ML-r2SCAN predicts that Ce7Zr2Sc7Fe16 (Fm-3m) has a phonon-limited resistivity at 300 K of 68 μΩ cm.